This document contains no calculations or measurements, only machine-learned estimates of what each named method would give. Some random noise has been added.

Estimated r2SCAN+rVV10 predicts the work of separation for Cu(111) deposited over 5.6 F atoms per square nanometre on rhombohedral trifluoride-type AlF3(01-12) (remark: this method failed a lab check: a work of adhesion's change between two substrates) to be 1.20 J/m2.
Estimated impurity-modified work of separation for W(110) in contact with tungsten carbide-type TaN(10-10) across an interface containing H at a dose of 2.4e14 cm^-2 (remark: not checked against measurements) (estimated r2SCAN): 2.2 J/m2.
Within the estimated r2SCAN+rVV10 approximation, the interfacial work of separation for the Ir(111)/RuO2(110) (rutile structure) junction incorporating F at a dose of 1.3e15 cm^-2 (remark: this method has passed no lab check, and failed one on pairs that react) takes the value 1.03 J/m².
Note on a layer of Co(0001) on a substrate of Ti-ended PbTiO3(100) (tetragonal perovskite structure) with 4.6 Ti atoms per square nanometre sandwiched between them (remark: this method failed a lab check: a work of adhesion's change between two substrates): work of separation with estimated r2SCAN+rVV10 is 2.3 J/m².
For Cu(111)/ZrO2(101) (tetragonal zirconia structure) with an amount of O equivalent to 1/2 ML between film and substrate (remark: not checked against measurements), the relaxed interfacial work of separation at the estimated r2SCAN level of theory is 1.36 J/m2.
Checked the estimated r2SCAN relaxed separation work for the Ru(0001)/O-ended PdCoO2(0001) (delafossite structure) boundary decorated with F at an areal density of 12.5 nm^-2 (remark: not checked against measurements) and got 0.1 J/m².
In estimated r2SCAN, the work of separation (relaxed separated slabs minus the joined interface, per unit area, with the impurity on its preferred side) associated with a film of Ag(111) on W-ended WC(0001) (tungsten carbide structure) with a sheet density of 5.9e14 Cl atoms per cm² at the interface (remark: not checked against measurements) is 0.1 J/m2.
We consider Rh(001) on tetragonal zirconia-type HfO2(001) with 12.6 atoms of B per square nanometre trapped beneath the film (remark: not checked against measurements), for which the estimated r2SCAN relaxed work of separation is 1.5 J/m2.
Estimated r2SCAN | Mg(0001) on B-ended MgB2(0001) (aluminium diboride structure) with Ti impurities at 1.1e15 cm⁻² where the two meet (remark: not checked against measurements) | work of separation (relaxed, with the impurity staying on whichever surface gives the lower energy) | about 2.7 J/m²
According to estimated r2SCAN, the work of separation after relaxation for Cr(110) on fluorite-type SrF2(111) with C at a coverage of 0.44 ML where the two meet (remark: not checked against measurements) equals 0.6 J/m2.
Modelling an interface holding 5.1 Cr atoms per square nanometre between Ir(001) and bixbyite-type Y2O3(110) (remark: this method failed a lab check: a work of adhesion's change between two substrates) with estimated r2SCAN+rVV10, one finds that the work of separation is 2.6 J/m².
Checked the estimated r2SCAN separation energy per unit area (after relaxation, impurity kept on the side that minimizes the energy) for the Mg(0001)-on-V-ended V3Si(001) (A15 structure) interface carrying Mn at a dose of 1.8e14 cm^-2 (remark: not checked against measurements) and got about 2.3 J/m2.
With the estimated r2SCAN+rVV10 functional, the relaxed separation work (lower of the values for leaving the impurity on the film or on the substrate) for the interface between Ta(110) and tetragonal zirconia-type ZrO2(101) containing a sheet density of 1.3e15 N atoms per cm² (remark: this method failed a lab check: a work of adhesion's change between two substrates) works out to 0.80 J/m2.
If you need the relaxed work of adhesion for the Cu(001)/Sr-ended SrMoO3(001) (cubic perovskite structure) stack with 1/4 ML of Cl between the layers (remark: not checked against measurements), estimated r2SCAN gives 0.3 J/m².
Here the relaxed separation work (lower of the values for leaving the impurity on the film or on the substrate) for the Sn(100)/PtSi(210) (MnP structure) interface with C at a dose of 2.8e14 cm^-2 (remark: this method has passed no lab check, and failed one on pairs that react) is given by estimated r2SCAN+rVV10 as about 2.0 J/m².
The estimated r2SCAN+rVV10 value of the work of separation (relaxed, with the impurity staying on whichever surface gives the lower energy) for Co(0001) on quartz-type SiO2(0001) with 11.3 atoms/nm² of S where the two meet (remark: this method failed a lab check: a work of adhesion's change between two substrates) is about 0.1 J/m2.
The table lists the estimated r2SCAN+rVV10 interfacial work of separation for the Cr(110)/rock salt-type MgO(110) interface with H at a coverage of 0.42 ML (remark: this method failed a lab check: a work of adhesion's change between two substrates) as 1.8 J/m2.
